Compound, Space group, Case, Method, Remark, Result
CuV14W, #65, -, ML-DFT-r2SCAN, -, formation energy 0.0 eV per atom
amorphous P0.5Zr0.5O1.37N0.59–GaN interface, -, -, ML-r2SCAN with hybrid band edges, a learned potential made the glass; this method failed a lab check, electron barrier 2.0 eV
GaSi2Ti3, #15, "neutral titanium monovacancy, Ti-rich", ML-DFT-r2SCAN, -, formation energy 3.0 eV
AuPb2/AlGaN2(0001) stack, -, -, ML-DFT-r2SCAN, -, interface energy 1.5 J/m²
NbRu7, #187, "V(Ru) migration, path: the easiest", ML-r2SCAN on a learned potential's paths, -, migration barrier 1.8 eV
Ag7O24V8, #6, -, ML-DFT-r2SCAN, -, bulk modulus 63 GPa
NWZr, #129, -, ML-DFT-r2SCAN, -, resistivity at 300 K 17 μΩ cm
stack with Ta oxide between amorphous SiO2 and amorphous HfO2, -, -, ML-DFT-r2SCAN, a learned potential made the glass; this method failed a lab check; the HfO2 is largely crystalline, threshold shift -0.22 V
amorphous Sn43Zn38Zr14Ta5 oxide, -, -, ML-r2SCAN+rVV10, a learned potential made the glass, formation energy -2.1 eV/atom
Ca21P8Pt21, #7, -, ML-vdW-DF3-opt2, -, estimated band gap 0.0 eV
Al3Ge2O23Ru3V5, #13, -, ML-r2SCAN+U, without LO-TO splitting, highest zone-center phonon frequency 829 cm⁻¹
Cs2KZnF6, I4/mmm, -, ML-DFT-HSE06, -, estimated band gap 0.7 eV